Estimated by a model fitted to DFT

Task: estimate the ML-predicted r2SCAN+rVV10 result for R-3m B(11-20) on I4/mmm Pr2O2Te(101).
Answer: work of separation (WoS) 1.44 J/m²

Task: estimate the ML-predicted r2SCAN+rVV10 result for Pm-3m Cu3Au(100) on Fm-3m ScSe(100).
Answer: work of separation (WoS) 1.64 J/m²

Q: What does ML-predicted r2SCAN+rVV10 give for the Sn-ended orthorhombic perovskite-structured CaSnO3(010)–Cu3Au(111) interface (remark: this method failed a lab check: a work of adhesion's change between two substrates)?
A: The interfacial cleavage energy is 1.44 J/m².

Task: estimate the ML-predicted r2SCAN+rVV10 result for orthorhombic IrSi(010) deposited on orthorhombic CuSbS2(001) (remark: this method failed a lab check: work of separation).
Answer: work of separation (WoS) 1.59 J/m²

Task: estimate the ML-predicted r2SCAN+rVV10 result for Pnma Co2Si(101) on Cmcm ZrGe2(021).
Answer: work of separation (WoS) 3.58 J/m²

Task: estimate the ML-predicted r2SCAN+rVV10 result for tetragonal CoSn2(100) deposited on cubic Cs2PbCl6(111) (remark: this method failed a lab check: work of separation).
Answer: work of separation (WoS) 0.98 J/m²

Task: estimate the ML-predicted r2SCAN+rVV10 result for hexagonal Cd(0001) deposited on cubic Mo3Ga(111).
Answer: work of separation (WoS) 2.53 J/m²

Task: estimate the ML-predicted r2SCAN+rVV10 result for hexagonal Ru(10-11) deposited on hexagonal FeSn(0001).
Answer: work of separation (WoS) 4.78 J/m²

Task: estimate the ML-predicted r2SCAN+rVV10 result for monoclinic Ni3Sn4(100) deposited on cubic ErMg(100).
Answer: work of separation (WoS) 3.33 J/m²

Q: What does ML-predicted r2SCAN+rVV10 give for the Mo-ended A15-structured Mo3Si(110)–Pb(001) interface (remark: this method has passed no lab check, and failed one on pairs that react)?
A: The interfacial cleavage energy is 2.57 J/m².

Task: estimate the ML-predicted r2SCAN+rVV10 result for orthorhombic MoP2(010) deposited on tetragonal ZrS(001).
Answer: work of separation (WoS) 1 J/m²

Q: What does ML-predicted r2SCAN+rVV10 give for hexagonal ScTe(10-13) deposited on cubic FeCo(110)?
A: The work of separation (WoS) is 2.68 J/m².

Task: estimate the ML-predicted r2SCAN+rVV10 result for hexagonal Tl(0001) deposited on orthorhombic RuP2(010) (remark: this method failed a lab check: work of separation).
Answer: work of separation (WoS) 1.21 J/m²

Task: estimate the ML-predicted r2SCAN+rVV10 result for cubic Fe3O4(111) deposited on orthorhombic CrB(021).
Answer: work of separation (WoS) 4.36 J/m²

Task: estimate the ML-predicted r2SCAN+rVV10 result for orthorhombic Pd3B(010) deposited on cubic MgAg(110).
Answer: work of separation (WoS) 2.89 J/m²

Q: What does ML-predicted r2SCAN+rVV10 give for cubic Nb(100) deposited on cubic BP(100) (remark: this method failed a lab check: work of separation)?
A: The work of separation (WoS) is 5.28 J/m².

Q: What does ML-predicted r2SCAN+rVV10 give for cubic Fe(110) deposited on orthorhombic Bi2Al4O9(010) (remark: this method failed a lab check: work of separation)?
A: The work of separation (WoS) is 0.54 J/m².

Task: estimate the ML-predicted r2SCAN+rVV10 result for orthorhombic BaSiO3(001) deposited on orthorhombic LaGaO3(110).
Answer: work of separation (WoS) 1.14 J/m²

Q: What does ML-predicted r2SCAN+rVV10 give for cubic Cu(110) deposited on rhombohedral RbErS2(0001) (remark: this method failed a lab check: work of separation)?
A: The work of separation (WoS) is 0.35 J/m².

Q: What does ML-predicted r2SCAN+rVV10 give for cubic PbS(110) deposited on tetragonal Th2N2Te(103)?
A: The work of separation (WoS) is 0.68 J/m².

Task: estimate the ML-predicted r2SCAN+rVV10 result for hexagonal TaGe2(0001) deposited on cubic SrF2(111) (remark: this method failed a lab check: work of separation).
Answer: work of separation (WoS) 0.81 J/m²

Q: What does ML-predicted r2SCAN+rVV10 give for trigonal MgCl2(0001) deposited on tetragonal CdZnTe2(100) [zincblende (110)]?
A: The work of separation (WoS) is 0.16 J/m².

Q: What does ML-predicted r2SCAN+rVV10 give for the α-MoB-structured WB(110)–Pt(111) interface (remark: this method has passed no lab check, and failed one on pairs that react)?
A: The interfacial cleavage energy is 4.26 J/m².

Task: estimate the ML-predicted r2SCAN+rVV10 result for tetragonal CoSn2(101) deposited on tetragonal GeO2(110) (remark: this method failed a lab check: work of separation).
Answer: work of separation (WoS) 0.94 J/m²

Q: What does ML-predicted r2SCAN+rVV10 give for tetragonal CoGa3(001) deposited on cubic BaZrO3(100) (remark: this method failed a lab check: work of separation)?
A: The work of separation (WoS) is 1.5 J/m².

Task: estimate the ML-predicted r2SCAN+rVV10 result for cubic Nb3Pt(100) deposited on cubic LuIr2(100).
Answer: work of separation (WoS) 5.34 J/m²

Task: estimate the ML-predicted r2SCAN+rVV10 result for orthorhombic Nb2B3(010) deposited on cubic C(110) (remark: this method failed a lab check: work of separation).
Answer: work of separation (WoS) 4.93 J/m²

Task: estimate the ML-predicted r2SCAN+rVV10 result for cubic GdSb(100) deposited on cubic CoSi(111).
Answer: work of separation (WoS) 2.21 J/m²

Task: estimate the ML-predicted r2SCAN+rVV10 result for cubic Co2MnGe(110) deposited on cubic GaP(110) (remark: this method failed a lab check: work of separation).
Answer: work of separation (WoS) 2.24 J/m²

Q: What does ML-predicted r2SCAN+rVV10 give for Fm-3m VN(100) on I4/mmm Ba2PbO4(001) (remark: this method failed a lab check: work of separation)?
A: The work of separation (WoS) is 1.33 J/m².

Q: What does ML-predicted r2SCAN+rVV10 give for Cmcm CaSO4(010) on P212121 ZnO2H2(001)?
A: The work of separation (WoS) is 0.97 J/m².

Task: estimate the ML-predicted r2SCAN+rVV10 result for cubic RbAu(110) deposited on tetragonal CdSnP2(100).
Answer: work of separation (WoS) 0.93 J/m²